## tetragonal Ba3In2O6(001) deposited on hexagonal K3P(10-10)
ML-r2SCAN+rVV10 results
interface dipole Δ: 0.78 eV

## sodalite-type Ca4Al6O13(100) deposited on tetragonal PrOCl(001)
ML-r2SCAN+rVV10 results
interface dipole Δ: -0.82 eV

## monoclinic Pt6Si5(001) deposited on tetragonal MgF2(100)
ML-r2SCAN+rVV10 results
interface dipole Δ: 0.18 eV

## γ-Bi2MoO6(100) deposited on cubic BeS(110)
ML-r2SCAN+rVV10 results
interface dipole Δ: -1.02 eV

## R32 Ni3S2(10-11) on F-43m GaSb(100)
ML-r2SCAN+rVV10 results
interface dipole Δ: 0.17 eV

## hexagonal La(0001) deposited on cubic Mg2Sn(110), lattice match 2
ML-r2SCAN+rVV10 results
interface dipole Δ: -0.45 eV

## cubic YSe(100) deposited on spinel ZnAl2S4(110)
ML-r2SCAN+rVV10 results
interface dipole Δ: -1.73 eV

## R3c BiAlO3(11-20) on R-3m RbLuSe2(0001)
ML-r2SCAN+rVV10 results
interface dipole Δ: 2.70 eV

## anti-Ruddlesden-Popper Ca4P2O(001) deposited on rhombohedral RbErS2(10-14)
ML-r2SCAN+rVV10 results
interface dipole Δ: 0.20 eV

## MAX-phase Ti2AlN(0001) deposited on orthorhombic Ag5SbS4(110)
ML-r2SCAN+rVV10 results
interface dipole Δ: -0.31 eV

## hexagonal C(0001) deposited on monoclinic HfS3(001)
ML-r2SCAN+rVV10 results
interface dipole Δ: -0.37 eV

## rhombohedral RbTbSe2(11-20) deposited on hexagonal AlN(10-10)
ML-r2SCAN+rVV10 results
interface dipole Δ: -0.81 eV

## rhombohedral NdAlO3(10-14) deposited on orthorhombic Si2N2O(110), lattice match 2
ML-r2SCAN+rVV10 results
interface dipole Δ: -0.87 eV

## mullite-type Bi2Al4O9(010) deposited on rhombohedral Ga3PO7(11-20)
ML-r2SCAN+rVV10 results
interface dipole Δ: -1.71 eV

## AlB2-type ThNi2(0001) deposited on hexagonal BeO(0001)A
ML-r2SCAN+rVV10 results
interface dipole Δ: 0.83 eV

## hexagonal La10Si8O3(10-10) deposited on orthorhombic Na2PtO2(001)
ML-r2SCAN+rVV10 results
interface dipole Δ: 1.55 eV

## perovskite NdScO3(100) deposited on cubic Mg2Ge(111)
ML-r2SCAN+rVV10 results
interface dipole Δ: -0.45 eV

## cubic CdF2(110) deposited on orthorhombic SnS(100)
ML-r2SCAN+rVV10 results
interface dipole Δ: 0.10 eV

## Cmc21 Si2N2O(110) on P-3m1 TiS2(0001)
ML-r2SCAN+rVV10 results
interface dipole Δ: 0.49 eV

## hexagonal Cr2AlC(10-10) deposited on orthorhombic AlInN2(010) [wurtzite (10-10)]
ML-r2SCAN+rVV10 results
interface dipole Δ: 0.31 eV

## tetragonal TiAl3(112) deposited on cubic SiGe(110)
ML-r2SCAN+rVV10 results
interface dipole Δ: -0.68 eV

## orthorhombic PtSi(100) deposited on cubic HfO2(111)
ML-r2SCAN+rVV10 results
interface dipole Δ: 0.94 eV

## orthorhombic NiGe(101) deposited on rhombohedral NaRhO2(10-14)
ML-r2SCAN+rVV10 results
interface dipole Δ: 1.08 eV

## cubic LaSb(100) deposited on wurtz-stannite Cu2CdSiSe4(010)
ML-r2SCAN+rVV10 results
interface dipole Δ: -0.39 eV

## tetragonal CoPt(001) deposited on cubic TiNiSn(100)
ML-r2SCAN+rVV10 results
interface dipole Δ: 0.68 eV

## R-3m B(01-12) on F-43m BeTe(100)
ML-r2SCAN+rVV10 results
interface dipole Δ: 0.04 eV

## cubic SiGe(110) deposited on c-BN(110)
ML-r2SCAN+rVV10 results
interface dipole Δ: -0.14 eV

## tetragonal NbTe4(110) deposited on trigonal SiO2(10-10)
ML-r2SCAN+rVV10 results
interface dipole Δ: -2.34 eV

## cubic KBr(100) deposited on X1-La2SiO5(100)
ML-r2SCAN+rVV10 results
interface dipole Δ: 0.38 eV

## cubic Xe(100) deposited on rhombohedral LaAlO3(11-20)
ML-r2SCAN+rVV10 results
interface dipole Δ: -0.36 eV

## orthorhombic Ca3GeO(110) deposited on tetragonal InGaP2(001) [zincblende (100)]
ML-r2SCAN+rVV10 results
interface dipole Δ: -1.32 eV

## I4/mcm Mo2B(211) on P3221 SiO2(10-10)
ML-r2SCAN+rVV10 results
interface dipole Δ: -1.29 eV